Estimates, from a fitted model

# ML-estimated electrical resistivity [μΩ-cm]; ML-estimated Debye temperature [K]; ML-estimated indentation hardness [gigapascals]; ML-estimated thermal conductivity [W/(cm K)]; ML-estimated volume modulus [GPa]
Ge2SrTi2: 120 320 5.3 0.0386 73
Ca2CeCo4As5 (calcium cerium cobalt arsenide): 90 300 5.3 0.071 73
SrFe2As0.6P1.4: 140 350 4.98 0.0389 75
Fe6As (iron arsenide): 90 350 4.95 0.116 130
Sn8Ir2Se (tin iridium selenide): 100 240 3.66 0.065 90
CaCu1.86P1.95Sb0.05: 43 340 4.06 0.172 80
GeMnTe: 130 210 2.31 0.054 40
Fe5Si (iron silicide): 42 440 5.6 0.226 160